Surrogate-model predictions

{"formula": "film of Ga2AsP(112) [zincblende (110)] on bixbyite-type praseodymium(III) oxide (110)", "xc": "ML-estimated r²SCAN+rVV10", "ideal work of separation [J m-2]": 1.5}
{"formula": "C2/c Pd5B2(100) on P21/m Pt6Si5(001)", "xc": "ML-estimated r²SCAN+rVV10", "ideal work of separation [J m-2]": 3.3}
{"formula": "film of cubic copper(I) iodide (111)B on SrZn2As2(0001)", "xc": "ML-estimated r²SCAN+rVV10", "ideal work of separation [J m-2]": 0.6}
{"formula": "film of nickel germanide (001) on palladium ditelluride (0001)", "xc": "ML-estimated r²SCAN+rVV10", "ideal work of separation [J m-2]": 1.2}
{"formula": "film of yttrium phosphide (100) on indium(110)", "xc": "ML-estimated r²SCAN+rVV10", "ideal work of separation [J m-2]": 0.8}
{"formula": "film of cobalt digermanide (201) on Sc5Si3(10-10)", "xc": "ML-estimated r²SCAN+rVV10", "ideal work of separation [J m-2]": 2.9}
{"formula": "film of MgAu(110) on iron monosilicide (110)", "xc": "ML-estimated r²SCAN+rVV10", "remark": "this method failed a lab check: work of separation", "ideal work of separation [J m-2]": 2.5}
{"formula": "film of molybdenum mononitride (11-20) on Pd3Sn(111)", "xc": "ML-estimated r²SCAN+rVV10", "ideal work of separation [J m-2]": 2.7}
{"formula": "film of CuRhO2(10-14) on titanium dioxide (100) (P42/mnm)", "xc": "ML-estimated r²SCAN+rVV10", "ideal work of separation [J m-2]": 1.9}
{"formula": "I4/mcm Hf2Si(101) on I4/mcm Fe2B(001)", "xc": "ML-estimated r²SCAN+rVV10", "ideal work of separation [J m-2]": 4}
{"formula": "film of Ti6O(10-10) on ErMg(110)", "xc": "ML-estimated r²SCAN+rVV10", "ideal work of separation [J m-2]": 2.8}
{"formula": "P63/mmc Mg(10-11) on Cmcm HfSi2(001)", "xc": "ML-estimated r²SCAN+rVV10", "ideal work of separation [J m-2]": 2.1}
{"formula": "Pm-3m Ni3Si(100) on R-3c Al2O3(0001)", "xc": "ML-estimated r²SCAN+rVV10", "remark": "this method failed a lab check: work of separation", "ideal work of separation [J m-2]": 1.8}
{"formula": "film of actinium dihydride (111) on Y5Si3(0001)", "xc": "ML-estimated r²SCAN+rVV10", "ideal work of separation [J m-2]": 1.4}
{"formula": "film of TiW(100) [bcc (100)] on cubic tantalum nitride (100)", "xc": "ML-estimated r²SCAN+rVV10", "ideal work of separation [J m-2]": 5.4}
{"formula": "film of trigonal germanium dioxide (10-11) on iridium trifluoride (10-14)", "xc": "ML-estimated r²SCAN+rVV10", "ideal work of separation [J m-2]": 2.2}
{"formula": "film of dinickel silicide (100) on dysprosium(10-10)", "xc": "ML-estimated r²SCAN+rVV10", "ideal work of separation [J m-2]": 3.7}
{"formula": "film of vanadium(100) on lead telluride (110)", "xc": "ML-estimated r²SCAN+rVV10", "remark": "this method failed a lab check: work of separation", "ideal work of separation [J m-2]": 1.9}
{"formula": "film of SrPd2(111) on Ti2GaC(0001)", "xc": "ML-estimated r²SCAN+rVV10", "ideal work of separation [J m-2]": 2.7}
{"formula": "film of PtIn2(110) on barium bismuthate (010)", "xc": "ML-estimated r²SCAN+rVV10", "remark": "this method failed a lab check: work of separation", "ideal work of separation [J m-2]": 1.7}
{"formula": "film of ditantalum silicide (101) on dicobalt boride (101)", "xc": "ML-estimated r²SCAN+rVV10", "ideal work of separation [J m-2]": 4.8}
{"formula": "film of CuAu3(100) on barium zirconate (110)", "xc": "ML-estimated r²SCAN+rVV10", "remark": "this method failed a lab check: work of separation", "ideal work of separation [J m-2]": 1.2}
{"formula": "film of LiPb(11-20) on MgBe2N2(10-11)", "xc": "ML-estimated r²SCAN+rVV10", "remark": "this method failed a lab check: work of separation", "ideal work of separation [J m-2]": 0.5}
{"formula": "film of vanadium dihydride (110) on ceria(111)", "xc": "ML-estimated r²SCAN+rVV10", "remark": "this method failed a lab check: work of separation", "ideal work of separation [J m-2]": 2}